Provenance: each value below was estimated by a machine-learned model emulating the named method, and none was calculated or measured. Some random noise has been added.

Going by ML-predicted HSE06, the pair dissociation energy (energy needed to split the neutral pair into isolated neutral defects) for the nearest-neighbour pair of substitutional S on the O site and a single Cu interstitial in ZnO should be about 0.3 eV.
In this work, the neutral-pair binding energy for a complex of the Te-on-O substitution and one Nb atom in place of a host Ga atom at nearest-neighbour separation in Ga2O3 at the ML-predicted HSE06 level is about -1.4 eV.
Property: binding energy (energy released when two neutral defects form a neutral pair); system: the 1NN complex of one In atom in place of a host Sc atom with Sb substituting for O in bixbyite Sc2O3; ML-predicted HSE06 value: 0.10 eV.
For the dopant segregation energy for substitutional Sn on the Ge site sitting between the Zr3Si2 film and the Ge(111) surface (remark: an idealized interface), the ML-predicted r2SCAN value is about -0.8 eV.
For a system consisting of the In(101)/CeO2(111) (fluorite structure) interface with 11.2 H atoms per square nanometre (remark: this method failed a lab check: a work of adhesion's change between two substrates), the ML-predicted r2SCAN+rVV10 work of separation is 0.6 J/m2.
This section concerns a complex of the H_S substitutional defect and a single Se atom replacing S at nearest-neighbour separation in monolayer MoS2, whose binding energy (separated minus paired, all defects neutral) in ML-predicted HSE06 is 0.6 eV.
In the ML-predicted r2SCAN description of the Ni_i defect at the boundary between Si(001) and a film of TiPdGe (relaxed from COD 8102974) (remark: an idealized interface), the segregation energy (dopant energy at the best interface site minus that inside the semiconductor) is about -1.4 eV.
